ML-r²SCAN predicts that WP2/O-terminated diamond(001) has a specific interfacial energy of -0.79 J/m^2.

ML-r²SCAN predicts that WC on diamond(110) has a specific interfacial energy of 5.07 J/m^2.

ML-r²SCAN predicts that FeRh3 on 3C-SiC(001) has a specific interfacial energy of 1.35 J/m^2.

ML-r²SCAN predicts that Nb3Ga on CdTe(110) has a specific interfacial energy of 0.83 J/m^2.

ML-r²SCAN predicts that Ni4B3/AlN(10-10) has a specific interfacial energy of 2.17 J/m^2.

ML-r²SCAN gives W2B/CdZnTe2(001) a specific interfacial energy of 2.08 J/m^2.

ML-r²SCAN gives Nb3Ir on AlGaSb2(001) a specific interfacial energy of 0.90 J/m^2.

ML-r²SCAN gives NiGe on H-terminated diamond(001) a specific interfacial energy of 1.55 J/m^2.

ML-r²SCAN predicts that AgZn/Si(001), with O segregation has a specific interfacial energy of 0.19 J/m^2.

ML-r²SCAN predicts that Zr5Si3/In2AsP(110) has a specific interfacial energy of 0.00 J/m^2.

ML-r²SCAN predicts that RhGe/AlN(0001) has a specific interfacial energy of 2.20 J/m^2.

ML-r²SCAN predicts that NiAl on CdZnTe2(001) has a specific interfacial energy of 1.31 J/m^2.

ML-r²SCAN predicts that NbC/Si(111), with F segregation has a specific interfacial energy of -0.28 J/m^2.

ML-r²SCAN gives Er/AlN(10-10) a specific interfacial energy of 0.31 J/m^2.

ML-r²SCAN gives Re on 4H-SiC(000-1) a specific interfacial energy of 1.85 J/m^2.

ML-r²SCAN gives HfNi2Ga/InGaP2(110) a specific interfacial energy of 0.44 J/m^2.

ML-r²SCAN predicts that NbZn3 on β-Ga2O3(-201) has a specific interfacial energy of 0.86 J/m^2.

ML-r²SCAN gives Ta2Ni/Ge(001) a specific interfacial energy of 0.69 J/m^2.

ML-r²SCAN predicts that NiSi2/diamond(111) has a specific interfacial energy of 2.90 J/m^2.

ML-r²SCAN predicts that PdZn/4H-SiC(0001) has a specific interfacial energy of 1.71 J/m^2.

ML-r²SCAN predicts that Cr on CdZnTe2(110) has a specific interfacial energy of 1.87 J/m^2.

ML-r²SCAN predicts that Ru2Si/AlAs(001) has a specific interfacial energy of 1.13 J/m^2.

ML-r²SCAN gives NiBi2/InGaAs2(001) a specific interfacial energy of 0.49 J/m^2.

ML-r²SCAN predicts that VNi2Ga/Si(111) has a specific interfacial energy of -0.16 J/m^2.